A fitted model's guesses for real and hypothetical materials.

* Ba$_2$Ge$_2$Bi (1 1 0) surface [No. 31]: ML-r²SCAN+rVV10 γ$_{surf}$ 0.6 J m-2